Machine-learning estimates, not calculations

polar orthorhombic hafnium oxide (Pca2_1), (B(Hf)–V(Hf)) defect complex
functional: ML-HSE06
remark: shallow levels aren't counted
(−1/−2) level relative to the valence band maximum: 1.9 eV

4H-SiC (P63mc), Be on Si's site next to N on Si's site
functional: surrogate HSE06
pairing energy (isolated defects minus complex) for Be(Si)⁻¹ + N(Si)⁺¹ -> (Be(Si)–N(Si))⁰: 0.97 eV